Values estimated by a neural network (not simulated directly):

ML-r2SCAN with hybrid band edges gives the a-Hf0.8Dy0.2O1.9/Si interface (remark: a learned potential made the glass; this method failed a lab check; 4f levels left out) a conduction band offset (insulator relative to the semiconductor) of 1.58 eV.